Properties predicted by machine learning for real and hypothetical materials:

Compound; Space group; Functional; Remark; Result
Ca2Rh4SnGa3; P-4m2; ML-DFT (r2SCAN); -; ε_2^inter(0.5 eV) 74
Y6CoAs2; P-62m; ML-DFT (r2SCAN); -; product of electrical resistivity ρ and carrier mean free path λ 40.8 ×10⁻¹⁶ Ω m²
La5Ir2Ga5; C2/m; ML-DFT (r2SCAN); -; ε_2^inter(5 eV) 7.67
melt-quenched amorphous In0.83Si0.09Hf0.08O1.585; -; ML-r2SCAN with HSE06's shift; "a learned potential made the glass; this method failed a lab check"; real part of the refractive index at 633 nm 2.053
Ho4CuGa12; Im-3m; ML-DFT (r2SCAN); -; ε_2^inter(3 eV) 16.0
Ba2Ca2BiSbO; I4mm; ML-r2SCAN+rVV10 and r2SCAN; -; longitudinal piezoelectric d constant maximised over direction 5.6 pC/N
ReTeSe; P-1; ML-DFT (r2SCAN); -; atomization energy per atom 4.48 eV per atom
Sr12GdBi7Mo4O36; C2/m; ML-r2SCAN+U; -; magnetization M 0.126 μB per atom
MnAg9Sb2; P4/mmm; ML-DFT (r2SCAN); -; N(E_F) 0.279 per eV per atom
Ni2YSi; P6_3/mmc; ML-DFT (r2SCAN); -; maximum local moment m_max 0.106 Bohr magnetons
Ba16SrLa3Mg2; Cm; ML-DFT (r2SCAN); -; density of states at the Fermi level 0.80 per eV per atom
Y3Ti4Al7Si3; P6_3mc; ML-DFT (r2SCAN); -; stiffness matrix element C13 47 GPa